Estimates from a network trained on simulations for possibly hypothetical materials (not first-principles results).

ZrTaPt4 (C2/m) was studied in ML-DFT (r2SCAN), where its ρ(300 K) equals 13.9 uOhm cm.
RhPt6Sn (P4/mmm) was studied in ML-DFT (PBEsol), where its ρ(300 K) equals 35.3 uOhm cm.
Ca2AgAtO6 (R3) was studied in ML-DFT (r2SCAN), where its ρ(300 K) equals 79 uOhm cm.
Within ML-DFT (r2SCAN), Th5Ir2 (C2/c) is found to have a ρ(300 K) of 146 uOhm cm.
NaLi3Ga4NiAs4 (C2/m) was studied in ML-DFT (r2SCAN), where its ρ(300 K) equals 76 uOhm cm.
Within ML-DFT (r2SCAN), Ca4In5Sb3Rh2 (C2) is found to have a ρ(300 K) of 71 uOhm cm.
Within ML-DFT (r2SCAN), Cr8Fe4SnGe3N4 (P4/mmm) is found to have a ρ(300 K) of 73 uOhm cm.
BiSc7S5 (Cmcm) was studied in ML-DFT (r2SCAN), where its ρ(300 K) equals 95 uOhm cm.
La2Pd4Ga3Si (P-4m2) was studied in ML-DFT (r2SCAN), where its ρ(300 K) equals 55 uOhm cm.
Within ML-DFT (r2SCAN), BaGa2 (Fd-3m) is found to have a ρ(300 K) of 49 uOhm cm.
Pr7Zr2Sc4O5 (P4mm) was studied in ML-DFT (r2SCAN), where its ρ(300 K) equals 68 uOhm cm.
Within ML-PBEsol + spin-orbit coupling, NbCu2 (Immm) is found to have a ρ(300 K) of 11.7 uOhm cm.
Within ML-DFT (r2SCAN), Ca2RuC2 (Pnma) is found to have a ρ(300 K) of 59 uOhm cm.
Ge3WCN3 (Pmc21) was studied in ML-DFT (PBEsol), where its ρ(300 K) equals 16.4 uOhm cm.
Within ML-DFT (PBEsol), Zr2SiBi10Se4 (P-1) is found to have a ρ(300 K) of 89 uOhm cm.
Within ML-DFT (r2SCAN), Zr2TiC3 (P-3m1) is found to have a ρ(300 K) of 17.2 uOhm cm.
ZrMo2C3 (P63/mmc) was studied in ML-DFT (PBEsol), where its ρ(300 K) equals 30.9 uOhm cm.
Li2FAl (Cmmm) was studied in ML-DFT (r2SCAN), where its ρ(300 K) equals 21.2 uOhm cm.
Within ML-DFT (r2SCAN), Ca15Yb4Sb3P6 (P-42m) is found to have a ρ(300 K) of 87 uOhm cm.
Cu2Te2Se (P-1) was studied in ML-DFT (r2SCAN), where its ρ(300 K) equals 118 uOhm cm.
MnZn (P4/mmm) was studied in ML-DFT (r2SCAN), where its ρ(300 K) equals 16.4 uOhm cm.
Within ML-DFT (r2SCAN), GdPaAl6 (Pmma) is found to have a ρ(300 K) of 27.9 uOhm cm.
Nb2GaC (Pbcm) was studied in ML-DFT (r2SCAN), where its ρ(300 K) equals 36.7 uOhm cm.
PdSn2 (Fm-3m) was studied in ML-PBEsol + spin-orbit coupling, where its ρ(300 K) equals 12.5 uOhm cm.
Within ML-DFT (r2SCAN), YNiGeH2 (Pmma) is found to have a ρ(300 K) of 16.8 uOhm cm.
La2Ir (Fm-3m) was studied in ML-DFT (r2SCAN), where its ρ(300 K) equals 51 uOhm cm.
Co3Ni3SnGe2 (Amm2) was studied in ML-DFT (PBEsol), where its ρ(300 K) equals 41.6 uOhm cm.
Within ML-DFT (r2SCAN), CaIn2Rh (Pnma) is found to have a ρ(300 K) of 39.7 uOhm cm.
Within ML-DFT (PBEsol), LaRu3B2 (P6/mmm) is found to have a ρ(300 K) of 33.0 uOhm cm.
MgCuGe (P-6m2) was studied in ML-DFT (PBEsol), where its ρ(300 K) equals 9.7 uOhm cm.
SnNbS2 (P63/mmc) was studied in ML-PBEsol + spin-orbit coupling, where its ρ(300 K) equals 29.7 uOhm cm.
Within ML-DFT (r2SCAN), CaSiAgGeAu (I-4m2) is found to have a ρ(300 K) of 16.8 uOhm cm.